Rough figures, taken from calculations and perturbed at random.

For the Cl-Si pair (ClO–SiAl) in α-Al2O3, we find the approximate HSE06 (0/1-) thermodynamic transition level below the conduction band edge to be about 1.09 eV.
Approximate HSE06 | the N-vacancy pair (NO–VO) in InGaZnO4 (P2/m, alloy in an ordered configuration) (remark: N_O–v_O(+6) may not be converged; the host may rearrange around N_O–v_O(+4); N_O–v_O(+4) may not be converged) | (6+/4+) thermodynamic transition level below the conduction band edge | 2.42 eV
The value we adopt for the approximate HSE06 (1+/0) thermodynamic transition level above the valence band edge of an Ag-on-Zn substitution (AgZn) in wurtzite ZnO is 0.57 eV.
Turning to the La-N pair (LaHf–NO) in monoclinic HfO2 (P2_1/c), the approximate HSE06 metastable (1-/2-) thermodynamic transition level below the conduction band edge amounts to about 3.74 eV.
